Machine-learning estimates, not calculations

ML-r2SCAN+rVV10 gives the Co₂Al₉ (001)/cubic CdSe (100) interface (remark: this method failed a lab check: work of separation) an ideal work of separation (W_sep) of 1.62 J/m². ML-r2SCAN+rVV10 predicts that the W₂B (101)/TaN (11-20) [P-6m2] interface has an ideal work of separation (W_sep) of 4.76 J/m².